Machine-learned estimates follow: all values approximate what the named method would give, and none is a calculation or measurement. Some random noise has been added.

The entry for the Ga(010)/Sr-terminated SrVO3(001) interface after the addition of H impurities at 4.1e14 cm⁻² (remark: not checked against measurements) records the estimated DFT (r2SCAN) film-substrate work of separation (including relaxation, with the impurity remaining on the surface where it is more stable) as 0.5 J m⁻².
With estimated DFT (r2SCAN), the interfacial segregation energy (energy at the preferred interface site, taking the semiconductor interior as zero) for substitutional Sn at the junction of a-Tb2O3 and Si(100) (remark: an idealized interface; a learned potential made the glass) is -0.1 eV.
Within the estimated r²SCAN+rVV10 approximation, the film-substrate work of separation (including relaxation, with the impurity remaining on the surface where it is more stable) for the In(101)/Ni2Si(210) stack with 3.2e14 S atoms per square centimetre between the layers (remark: this method has passed no lab check, and failed one on pairs that react) takes the value 1.30 J m⁻².
For the Be(0001)-on-Ti-terminated TiB2(0001) interface carrying S impurities at 4.7e14 cm⁻² (remark: not checked against measurements), estimated DFT (r2SCAN) gives the relaxed work of separation (cost per unit area of detaching the film, with the impurity on the more favourable face) as 0.3 J m⁻².
Our estimated hybrid DFT (HSE06) estimate of the association energy (positive if bound) for neutral defects for the complex formed by Mg at a substitutional site and Cr at a substitutional site (MgSi–CrSi) in silicon-I is 1.3 eV.
Estimated hybrid DFT (HSE06) | a complex of Hf in an interstitial position and Cu in an interstitial position (Hf_i–Cu_i) in rock-salt magnesium monoxide | pair binding energy (positive if bound) for neutral pair from neutral constituents | about 3.05 eV
